Output of a DFT surrogate for materials that may not exist:

formula; space group; system; theory; remark; (0/-) thermodynamic transition level above the valence band edge [eV]
CaCuAs; P63/mmc; As vacancy; ML-r2SCAN+rVV10 with HSE06 band edges; further charges may be stable; 0.32
ErBi2O4F; P4/mmm, no. 123; Sn at the Bi position; ML-r2SCAN with HSE06 band edges; "further charges may be stable; 4f levels left out"; 1.72
Ga2SiS; I-42d, no. 122; Gd at the Ga position; ML-DFT-HSE06; "further charges may be stable; 4f levels left out"; 2.02
BaCa2F7; C2/m, no. 12; Ba-on-Ca antisite; ML-r2SCAN with HSE06 band edges; further charges may be stable; 3.90
InAs; F-43m, no. 216; C at the As position; ML-DFT-HSE06; further charges may be stable; 0.03
MgSi(AlO3)2; R-3, no. 148; O self-interstitial; ML-r2SCAN with HSE06 band edges; further charges may be stable; 4.23
Au2(S2O5)(SO3)2; C2/c, no. 15; H interstitial; ML-DFT-HSE06; further charges may be stable; 2.36
Nb3SBr7; P3m1, no. 156; Te at the Br position; ML-DFT-HSE06; further charges may be stable; 1.01